Machine-learning estimates, not calculations

1. R-3 ScCl3(0001)/P4_2/mnm TiO2(101) interface: ML-estimated r2SCAN+rVV10 W_sep 0.2 J m⁻²